Approximate values from a learned model for real and hypothetical materials (not calculations).

[ML-r²SCAN+rVV10] CdBeSe2 in Pmc21: elastic shear modulus = 27.5 GPa
[ML-r²SCAN+U] Mn3(GeO4)2 in No. 14, (10-1) surface: surface energy per unit area = 0.83 J/m^2
[ML-r²SCAN+rVV10 with HSE06 band edges] RuAl(110) on TiO2-ended SrTiO3(001) (cubic perovskite structure): barrier height ΦBn = 0.33 eV
[ML-r²SCAN] Pt in No. 229, dilute Ga dopant: impurity solution energy relative to its pure element = -1.88 eV